Machine-learning estimates, not calculations

ML-predicted r2SCAN+rVV10 gives cubic TiN(100) grown on cubic Laves phase PrMg2(110) a work of interfacial separation of 1.7 J/m2.
ML-predicted r2SCAN+rVV10 predicts that orthorhombic Ni3B(010) grown on rhombohedral Ga2O3(0001) (remark: this method failed a lab check: work of separation) has a work of interfacial separation of 2.65 J/m2.
ML-predicted r2SCAN+rVV10 gives cubic MgAu(111) grown on body-centered cubic Ta(100) a work of interfacial separation of 3.22 J/m2.
ML-predicted r2SCAN+rVV10 predicts that tetragonal Ni3P(110) grown on 3C-Ag(100) has a work of interfacial separation of 2.06 J/m2.
ML-predicted r2SCAN+rVV10 predicts that anti-K2NiF4-type Ca4P2O(001) grown on orthorhombic inverse perovskite Sr3SiO(010) has a work of interfacial separation of 0.9 J/m2.
ML-predicted r2SCAN+rVV10 gives tetragonal MoSi2(001) grown on orthorhombic LaRh(010) a work of interfacial separation of 2.59 J/m2.
ML-predicted r2SCAN+rVV10 gives hexagonal Tb(0001) grown on cubic ScS(100) a work of interfacial separation of 1.63 J/m2.
ML-predicted r2SCAN+rVV10 predicts that I4/mcm Pt3Ge(211) on F-43m ZnS(110) (remark: this method failed a lab check: work of separation) has a work of interfacial separation of 1.28 J/m2.
ML-predicted r2SCAN+rVV10 gives body-centered cubic Nb(110) grown on cubic LaMg2(110) a work of interfacial separation of 2.4 J/m2.
ML-predicted r2SCAN+rVV10 gives face-centered cubic Au(111) grown on 3C-Ag(110) a work of interfacial separation of 2.15 J/m2.
ML-predicted r2SCAN+rVV10 gives Ca(001) on top of NaTaO3(120) (remark: this method failed a lab check: a work of adhesion's change between two substrates) a work of separation (WoS) of 1.29 J/m2.
ML-predicted r2SCAN+rVV10 predicts that W(110) on top of B-terminated YB2(0001) (remark: this method has passed no lab check, and failed one on pairs that react) has a work of separation (WoS) of 6.55 J/m2.